Calculated results with some random noise added

Q: What does approximate hybrid DFT (HSE06) give for a complex of a substitutional W impurity at the In site and a native O interstitial (W(In)–Oᵢ) in bixbyite indium(III) oxide?
A: The association energy (energy released on pairing) for E_F at the CBM is 2.65 eV.

Q: What does approximate hybrid DFT (HSE06) give for a complex of a substitutional C impurity at the O site and a substitutional W impurity at the Hf site (CO–WHf) in monoclinic hafnia (remark: C_O–W_Hf can rearrange into a lower defect)?
A: The association energy (energy released on pairing) for C(O)⁻ + W(Hf)⁺ -> (C(O)–W(Hf))⁰ is 3.76 eV.

Q: What does approximate hybrid DFT (HSE06) give for a complex of a substitutional Al impurity at the Si site and H in an interstitial position (Al(Si)–Hᵢ) in zirconium silicate (ZrSiO₄) [I4₁/amd]?
A: The (2-/0) charge transition level above the VBM is 5.25 eV.

Task: estimate the approximate hybrid DFT (HSE06) result for Y on Al's site next to a vacancy of Al in alpha-Al2O3 [R-3c] (remark: the host may rearrange around Y_Al–v_Al(+3); Y_Al–v_Al can rearrange into a lower defect; v_Al(+2) can rearrange into a lower defect; the host may rearrange around v_Al(+2); v_Al can rearrange into a lower defect).
Answer: association energy (energy released on pairing) for Y(Al)⁺ + V(Al)²⁺ -> (Y(Al)–V(Al))³⁺ 0.79 eV

Q: What does approximate hybrid DFT (HSE06) give for interstitial Ta diffusion in zinc-blende boron arsenide (net charge 0, unpaired electrons: 1)?
A: The migration barrier for 3D percolation is 3.45 eV.

Q: What does approximate hybrid DFT (HSE06) give for a complex of a native O interstitial and a native O interstitial (Oᵢ–Oᵢ) in HZO (HfZrO₄) [Pc] (an ordered alloy)?
A: The association energy (energy released on pairing) for neutral defects is -0.1 eV.

Task: estimate the approximate DFT (r2SCAN) result for interstitial As diffusion in magnesium oxide (MgO) (singly negative).
Answer: migration barrier for 3D percolation 1.21 eV

Task: estimate the approximate hybrid DFT (HSE06) result for In on Ga's site next to Sn on Ga's site in wurtzite GaN [P63mc].
Answer: association energy (energy released on pairing) for E_F at midgap -0.01 eV